Estimates, from a fitted model

For each compound: ML-estimated Debye temperature θ_D [K]; ML-estimated bulk modulus [gigapascals]; ML-estimated Youngs modulus [GPa]; ML-estimated volume per atom [Å³]
Nb1 P2 Pd5 Sr2, 227 110 112 17.99
As3 Eu1 Ni1, 250 69 95 19.81
Sr₂Cu₀.₉₆Zn₀.₀₄O₃, 441 113 156 14.55
Ba1 La2 Pt2, 150 52 50.0 29.3
Pr2Zr2Te7, 193 45.2 61 30.2
YbMgTi, 231 45.7 62 24.9
In2 P1, 213 50 62 24.3
Pt4 Sb4 Zr3, 271 125 138 22.2
Cd3 O5 Ti1, 364 140 124 12.68
Nb₀.₉₇Rh₀.₀₃ (Im3̄m), 273 178 90 17.90
W₀.₃Cr₀.₇B₂, 748 265 439 8.03
Ge1 Ni1 Zr1 (F4̄3m), 447 158 224 15.68
Pd1 Si4, 463 133 159 16.04
Fe₀.₃₇Pd₀.₆₃, 324 179 174 13.99
Ce1 Pt3 (P6₃/mmc), 224 169 136 17.89
Ag2 Hg1 Pb1 S2 Se2, 142 41.3 33.3 25.5
Ir1 Ru3, 499 324 495 13.66
Au1 Mg3 Si5 Ti9, 471 121 186 16.36
Au4 Ba1 Ge12, 220 87 66 20.5
CrSCl, 296 20.0 48.7 20.0
Co₀.₅Ni₀.₇₅Ge, 377 162 184 12.77
Co3 O1 Sn1, 294 159 163 12.03
As3 Mg3 Ni1, 325 60 89 19.36
Nb₀.₂₈Ti₀.₇₂Se₂, 228 42.9 59 21.6
Ni1 Se4 Ta2, 220 75 91 19.54
Ca₀.₆Ba₂.₄SbN, 184 35.3 48.1 31.2
P4 Sc3 Se8 Sr2, 242 41.9 57 24.0
As5 Co1 Y1, 357 97 146 18.87
Fe1 Sb1 (Pnma), 316 87 144 17.60
Se1 Te1 Ti1 V1 W1, 239 68 101 19.00
Ca1 Ir1 P3, 376 121 151 17.50
Mn₀.₉Cu₁.₀₆₅₆Ag₀.₀₄₄₄As₀.₉₉, 259 78 83 15.21